Estimates, from a fitted model

# ML-estimated band gap [electron volts]
K2Ba3C3O9F2 is 6.1
Na10Sr3AlGe2As9 is 1.2
MnSn2Ge2As6O is 0.79
Ga5LuO9 is 4.8
Ba1.664Sr0.06H2.447Cl is 3.3
Fe2In4Mg3Lu6Se20 is 1.3
K2LiScI6 is 2.9
SnBi4S0.7Te6.3 is 0.23